Estimates for ideal, clean interfaces

CrB-type NiB(111)/cubic CoAl(110) interface / ML-estimated r2SCAN+rVV10 / ideal work of separation 4.1 J/m²
cubic ZnS(110)/orthorhombic KAuO2(001) interface / ML-estimated r2SCAN+rVV10 / ideal work of separation 0.2 J/m²
orthorhombic YAlO3(001)/cubic K2Pt(110) interface / ML-estimated r2SCAN+rVV10 / ideal work of separation 0.9 J/m²
bcc Cs(110)/rhombohedral Sb(0001) interface / ML-estimated r2SCAN+rVV10 / ideal work of separation 0.5 J/m²
anti-ThCr2Si2-type Gd2BiO2(001)/monoclinic HfTe3(001) interface / ML-estimated r2SCAN+rVV10 / ideal work of separation 2.2 J/m²
cubic LaSn3(100)/tetragonal Y2BiO2(001) interface / ML-estimated r2SCAN+rVV10 / ideal work of separation 2.2 J/m²
rock-salt PaN(100)/bcc Na(100) interface / ML-estimated r2SCAN+rVV10 / ideal work of separation 0.5 J/m²
orthorhombic Cs2S3(110)/trigonal Pr2O2Se(0001) interface / ML-estimated r2SCAN+rVV10 / ideal work of separation 0.3 J/m²
Ce(001) on TiSi-terminated Mn5Si3-type Ti5Si3(10−11) / ML-estimated r2SCAN+rVV10 (remark: this method has passed no lab check, and failed one on pairs that react) / ideal work of separation 2.9 J/m²
tetragonal Hf3Si2(100)/chalcopyrite CuAlTe2(110) interface / ML-estimated r2SCAN+rVV10 (remark: this method failed a lab check: work of separation) / ideal work of separation 2 J/m²
orthorhombic YSi(001)/tetragonal K2MgH4(001) interface / ML-estimated r2SCAN+rVV10 (remark: this method failed a lab check: work of separation) / ideal work of separation 0.6 J/m²
tetragonal Ta2B(001)/trigonal Ag2F(10-10) interface / ML-estimated r2SCAN+rVV10 / ideal work of separation 3.4 J/m²
Fm-3m Au(100) on P21/c Ba2TiO4(010) / ML-estimated r2SCAN+rVV10 (remark: this method failed a lab check: work of separation) / ideal work of separation 0.7 J/m²
cubic LuS(100)/SnSe(010) (Cmcm) interface / ML-estimated r2SCAN+rVV10 (remark: this method failed a lab check: work of separation) / ideal work of separation 0.8 J/m²
I-4 Ni3P(110) on R-3m Sb2Te3(0001) / ML-estimated r2SCAN+rVV10 (remark: this method failed a lab check: work of separation) / ideal work of separation 1 J/m²
hexagonal Pt2Ge(10-11)/cubic PbTe(110) interface / ML-estimated r2SCAN+rVV10 (remark: this method failed a lab check: work of separation) / ideal work of separation 1.4 J/m²